# Estimates from a network trained on simulations for possibly hypothetical materials (not calculations)

- Cs4NiPbSbP3 (No. 38), temperature: 300: ML-r2SCAN isotopically pure average lattice thermal conductivity at 300 K (r2SCAN, BTE) 0.292 W/mK
- ordered Sr0.5Ca0.5Hf0.5Ti0.5O3 (No. 216), evaluated at temperature T = 300 K: ML-r2SCAN lattice thermal conductivity without isotope scattering 2.81 W/mK
- manganese titanium oxide (MnTi2O5) (No. 15), evaluated at temperature T = 300 K: ML-r2SCAN+U lattice thermal conductivity without isotope scattering 5.6 W/mK
- GdBO3 (R-3c), at 300 K: ML-r2SCAN lattice thermal conductivity without isotope scattering 4.0 W/mK
- (As4S6)(S8)3 (No. 1), evaluated at temperature T = 300 K: ML-r2SCAN lattice thermal conductivity without isotope scattering 0.70 W/mK
- Sn5(PO4)6 (No. 174), evaluated at temperature T = 300 K: ML-r2SCAN lattice thermal conductivity without isotope scattering 1.59 W/mK
- ordered Al0.25Ga0.75P (No. 14): ML-r2SCAN isotopically pure average lattice thermal conductivity at 300 K (r2SCAN, BTE) 49 W/mK
- potassium copper gallium oxide (KCu7Ga8O16) (No. 12), evaluated at temperature T = 300 K: ML-r2SCAN lattice thermal conductivity without isotope scattering 12.6 W/mK
- SrCa4S5 (C2/c), at 300 K: ML-r2SCAN+rVV10 lattice thermal conductivity without isotope scattering 10.1 W/mK
- rubidium zinc arsenide (Rb2Zn5As4) (No. 63): ML-r2SCAN+rVV10 isotopically pure average lattice thermal conductivity at 300 K (r2SCAN, BTE) 1.62 W/mK
- TlGePS (No. 29), temperature: 300: ML-r2SCAN isotopically pure average lattice thermal conductivity at 300 K (r2SCAN, BTE) 0.67 W/mK
- ZnIn2SiP4 (No. 82), temperature: 300: ML-r2SCAN isotopically pure average lattice thermal conductivity at 300 K (r2SCAN, BTE) 27.8 W/mK